Machine-learning estimates, not calculations

| crystal | system | theory | kinetic barrier to long-range diffusion [eV] |
|---|---|---|---|
| SiC | interstitial Cr atoms with charge +3, 4H | ML-r2SCAN | 3 |